Surrogate-model predictions

We ran ML-predicted r2SCAN+rVV10 on KBr(100)/NaBr(100) and found that its work per unit area to separate the interface into two free surfaces is 0.18 J/m2.
When Pm-3m TmIn3(100) on P4/mbm Ta3B2(100) is calculated with ML-predicted r2SCAN+rVV10, the work per unit area to separate the interface into two free surfaces is 3.41 J/m2.
When V(110)/TiSi2(001) [Cmcm] is calculated with ML-predicted r2SCAN+rVV10, the work per unit area to separate the interface into two free surfaces is 4.22 J/m2.
When TaAs(101)/YCu5(11-21) is calculated with ML-predicted r2SCAN+rVV10, the work per unit area to separate the interface into two free surfaces is 2.84 J/m2.